Neither calculated nor measured, every value below is a machine-learned model's estimate of what the named method would find. Some random noise has been added.

Within ML-r2SCAN+rVV10, the relaxed separation energy per unit area for Li(110) deposited over Cl at 1/2 monolayer coverage on Nb-ended aluminium diboride-type NbB2(0001) (remark: this method has passed no lab check, and failed one on pairs that react) comes to 1.0 J/m².
The short answer is that the ML-HSE06 binding energy (cost of moving the two defects far apart, all species neutral) for Sc at an interstitial site in the first coordination shell of Re occupying one Al site in AlN (P63mc) is 1.3 eV.
Density functional theory with ML-r2SCAN puts the dopant segregation energy (positive if the dopant prefers the semiconductor interior to every interface site) for the P-on-Si substitution where K (bcc) meets Si(001) (remark: an idealized interface) at about -1.0 eV.
Note on the Ta(110)/rock salt-type HfC(001) boundary decorated with N at a dose of 1.0e15 cm^-2 (remark: not checked against measurements): relaxed separation energy per unit area with ML-r2SCAN is 1.6 J/m2.
At the ML-r2SCAN level, the relaxed separation work (lower of the values for leaving the impurity on the film or on the substrate) for Os(0001)/B-type pentoxide-type Nb2O5(111) with P at a dose of 7.9e14 cm^-2 between film and substrate (remark: not checked against measurements) is 0.2 J/m2.
The entry for the TiAl(101)/TaN-ended ε-Fe2N-type Ta2N(11-21) stack with N impurities at 1.4e15 cm⁻² between the layers (remark: this method has passed no lab check, and failed one on pairs that react) records the ML-r2SCAN+rVV10 film-substrate work of separation (including relaxation, with the impurity remaining on the surface where it is more stable) as 2.95 J/m2.
Note that the ML-r2SCAN best-site segregation energy for an extra Co atom between lattice sites at the interface of Si(110) with an overlayer of Nb3Rh (remark: an idealized interface) is -2.5 eV.
For substitutional Li with a substitutional P atom as its nearest neighbour in silicon, we find the ML-HSE06 association energy (energy released on pairing, with all species neutral) to be 2.16 eV.
Checked the ML-r2SCAN relaxed separation work (lower of the values for leaving the impurity on the film or on the substrate) for an overlayer of Pd(111) on C-ended WC(0001) (tungsten carbide structure) with C at 12.5 atoms per nm² at the buried interface (remark: not checked against measurements) and got 3.0 J/m².
In the ML-HSE06 description of an interstitial O atom as a nearest neighbour of the Ag-on-Ga substitution in β-Ga2O3, the binding energy (drop in energy from two distant neutral defects to one neutral pair) is about 0.66 eV.
Within ML-HSE06, the pair binding energy (neutral charge states, negative if unbound) for a substitutional La atom in the first coordination shell of a single Ti interstitial in Ge (Fd-3m) comes to 2.31 eV.
The value we adopt for the ML-HSE06 pairwise binding energy of Si (Fd-3m) containing interstitial Ag and Se at a site normally held by Si as nearest neighbours (remark: all defects neutral) is 0.5 eV.
The ML-HSE06 functional places the binding energy (neutral pair relative to its separate neutral parts, positive if bound) for a complex of the H_i defect and an interstitial Hf atom at nearest-neighbour separation in bulk 2H-MoS2 at 1.0 eV.
We consider W substituting for Al and the Na_i defect in adjacent positions in the zinc-blende AlAs lattice (remark: all defects neutral), for which the ML-HSE06 pair binding energy is 0.3 eV.
The value we adopt for the ML-r2SCAN interface segregation energy of the Pt interstitial at the interface that Si(001) forms with Mo (remark: an idealized interface) is -1.6 eV.
In ML-r2SCAN, the segregation energy (negative when the best interface site is more stable than a site inside the semiconductor) associated with an extra C atom between lattice sites at the plane of contact between Au2Ga (relaxed from COD 1510410) and Si(110) (remark: an idealized interface) is -1.0 eV.
